Every entry in this file is a machine-learned estimate of what the listed functional would return, not a calculated or measured result. Some random noise has been added.

Evaluating the interfacial work of separation (both surfaces relaxed, impurity retained by the one that binds it more strongly) for an overlayer of CoAl(110) on MgO(001) (rock salt structure) with N at 1/2 monolayer coverage at the buried interface (remark: not checked against measurements) with surrogate r2SCAN gives 1.1 J/m2.
Going by surrogate r2SCAN+rVV10, the relaxed film-substrate work of separation for the Cr(110)/Ta2C(0001) (anti-CdI2 structure) stack with 3.3 atoms of B per square nanometre between the layers (remark: this method has passed no lab check, and failed one on pairs that react) should be 5.1 J/m².
For B-ended aluminium diboride-type AlB2(0001) coated with Cd(0001), with 12.9 atoms of Ti per square nanometre at the boundary (remark: this method has passed no lab check, and failed one on pairs that react), the relaxed film-substrate work of separation expected from surrogate r2SCAN+rVV10 is 3.1 J/m².
Density functional theory with surrogate r2SCAN puts the work of adhesion (energy per area to part the interface into relaxed surfaces, leaving the impurity where the energy is lower) for an overlayer of Rh(001) on ScPO4(100) (zircon structure) with 10.5 Cl atoms per square nanometre at the buried interface (remark: not checked against measurements) at 0.0 J/m².
The surrogate r2SCAN+rVV10 result for the interfacial work of separation (both surfaces relaxed, impurity retained by the one that binds it more strongly) of an overlayer of Ag(111) on baddeleyite-type ZrO2(-111) with O at an areal density of 3.8 nm^-2 at the buried interface (remark: this method failed a lab check: a work of adhesion's change between two substrates) is 1.20 J/m2.
